Estimates, from a fitted model

Columns: ML-estimated Debye temperature Θ_D [kelvin]; ML-estimated formation enthalpy [eV/atom]; ML-estimated thermal conductivity [W/(m K)]
SrY₂MgO₅ 500 -3.55 2.47
Mn1.3Rh0.7 380 -0.29 22.2
Sr2Mg2MnP2O2 350 -1.91 2.54
Ge₀.₅₃TePb₀.₄₇ 150 -0.27 0.75
AlCo₄P₃ (Im3̄m) 530 -0.59 10.9
CaSi₃Ru 420 -0.54 12.0
Al₁.₉In₀.₁O 520 -1.63 12.7
MgRhCo2Sb2 320 -0.32 11.4